# Predictions of a model fitted to DFT for materials that may not exist

compound & symmetry & functional & α$_{V}$/3 at 300 K (r2SCAN) [10⁻⁶/K] \\
\hline
MnTl$_{4}$SnSb$_{6}$Ir & P$\bar{3}$m1 & ML-r²SCAN, quasi-harmonic to first order & 18.4 \\
Sc$_{3}$Y$_{2}$Ge$_{4}$ & Pnma & ML-r²SCAN, quasi-harmonic to first order & 11.6 \\